Machine-learning estimates, not calculations

compound	symmetry	case	functional	result
BN	F-43m	Ge_i^0, zinc-blende	surrogate r2SCAN	migration enthalpy 1.91 eV
zinc-blende GaAs	-	C_As–V_As complex [0]	ML-predicted r2SCAN	long-range migration barrier 2.62 eV